{"formula": "MnBa₂Si₂O₇Cl", "sg": "P4bm", "xc": "ML-r²SCAN", "static dielectric constant": 11.3}
{"formula": "Fm-3m HgF2(111) on F-43m GaAs(111)B", "xc": "ML-r2SCAN+rVV10 with HSE06 band edges", "valence offset (film less substrate) [eV]": -2.48}
{"formula": "MgCu₃S₄", "sg": "I-42m", "xc": "ML-r²SCAN", "formation energy [eV/atom]": -0.58}
{"formula": "a-NbO₁.₇₅₇N₀.₄₉₅", "xc": "ML-r2SCAN+rVV10", "remark": "a learned potential made the glass", "formation energy [eV/atom]": -2.49}
{"formula": "Mn (elemental manganese)", "sg": "P4₁32", "case": "Al at infinite dilution", "xc": "ML-r²SCAN", "heat of solution from its element [eV]": -0.66}
{"formula": "C₂₀H₁₄ZnO₁₀", "sg": "P-1", "xc": "ML-r2SCAN+rVV10", "predicted band gap [eV]": 2.59}
{"formula": "MnTiVSe4", "sg": "Cm", "case": "Ti on Mn's site, in the growth that favours it most", "xc": "ML-r2SCAN with HSE06 band edges", "remark": "further charges may be stable", "formation energy with Fermi level in mid gap [eV]": 0.23}
{"formula": "Be₂SiO₄ (beryllium orthosilicate)", "sg": "I-42d", "case": "Oᵢ", "xc": "ML-HSE06", "remark": "further charges may be stable", "transition level above valence band (+1/0) [eV]": 1.21}
{"formula": "Ga₀.₁₂₅Al₀.₈₇₅Sb/In₀.₈₁₂₅Ga₀.₁₈₇₅As₀.₅Sb₀.₅ interface, (001) orientation, at the in-plane lattice constant of GaSb", "xc": "ML-HSE06 + spin-orbit coupling", "remark": "this method failed a lab check", "hole barrier from the first layer into the second [eV]": -0.19}
{"formula": "TbRu₂CIn", "sg": "Cmcm", "case": "(110)-oriented surface", "xc": "ML-r²SCAN", "surface energy [J/m2]": 1.68}
{"formula": "Sr5Sb4O15", "sg": "P-3c1", "case": "Sr migration by the interstitial mechanism, charge: 2, path: the easiest", "xc": "ML-HSE06 on a learned potential's paths", "migration barrier [eV]": 0.55}
{"formula": "GaAgMgLa", "sg": "F-43m", "xc": "ML-r²SCAN", "bulk modulus [GPa]": 60}
{"formula": "BeMgBr₄O₁₂", "sg": "P-1", "xc": "ML-r2SCAN+rVV10", "electron effective mass [m_e]": 2.46}
{"formula": "RbPO2F2", "sg": "Pnma", "xc": "ML-r²SCAN", "static dielectric constant": 4.38}
{"formula": "Y4Ga3Ge9", "sg": "R-3m", "xc": "ML-r²SCAN", "formation energy [eV/atom]": -0.50}
{"formula": "Nd₁₂Hf₄B₄Pd₃O₃₅", "sg": "Amm2", "xc": "ML-r²SCAN", "shear modulus [GPa]": 70}
{"formula": "InHf₃CeTe₈", "sg": "R-3m", "xc": "ML-HSE06", "predicted band gap [eV]": 0.00}
{"formula": "NbTl/a-HfO₂ gate stack", "xc": "ML-r²SCAN", "remark": "a learned potential made the glass", "unrelaxed work of separation [J/m²]": 0.53}
{"formula": "GaV₃B₈", "sg": "P6/mmm", "case": "(21-31)-oriented surface", "xc": "ML-r²SCAN", "work function [eV]": 4.70}
{"formula": "gallium nitride/Al₀.₈₁₂₅In₀.₁₈₇₅N interface, (0001) orientation, at the in-plane lattice constant of In₀.₁₈₇₅Ga₀.₈₁₂₅N", "xc": "ML-HSE06 + spin-orbit coupling", "remark": "this method failed a lab check", "hole barrier from the first layer into the second [eV]": 0.33}
{"formula": "IrGdSi", "sg": "P2₁3", "case": "(210)-oriented surface", "xc": "ML-r²SCAN", "adsorption energy of F by r2SCAN [eV]": -2.44}
{"formula": "BeNaB₃O₆", "sg": "Pna2₁", "case": "C(O), at the allowed chemical potentials that minimize its formation energy", "xc": "ML-r2SCAN with HSE06 band edges", "remark": "further charges may be stable", "formation energy with Fermi level in mid gap [eV]": 4.09}
{"formula": "a-Al₀.₄₁Si₀.₄Ca₀.₁₉O₀.₈₈₈N₀.₄₇₈", "xc": "ML-r2SCAN+rVV10", "remark": "a learned potential made the glass", "formation energy [eV/atom]": -2.47}
{"formula": "CoPrGe₃", "sg": "I4mm", "xc": "ML-r²SCAN", "resistivity at 300 K [μΩ cm]": 25.3}